Estimated by a model fitted to DFT

* wurtzite GaN (P63mc), Lu on Ga's site next to a vacancy of N: surrogate hybrid DFT (HSE06) (remark: shallow levels aren't counted) transition level above valence band (+2/+1) 0.49 eV
* monoclinic ZrO₂ (P2₁/c), vacant Zr site adjacent to substitutional S on the O site: surrogate hybrid DFT (HSE06) (remark: shallow levels aren't counted) transition level above valence band (-2/-4) 3.21 eV
* monoclinic HfO2 (P21/c), Be on Hf's site next to W on Hf's site: ML-hybrid DFT (HSE06) (remark: shallow levels aren't counted) transition level above valence band (-1/-2) 4.08 eV
* 4H-SiC, substitutional Ti on the Si site adjacent to substitutional Ti on the Si site: ML-hybrid DFT (HSE06) (remark: shallow levels aren't counted) transition level above valence band (0/-1) 2.85 eV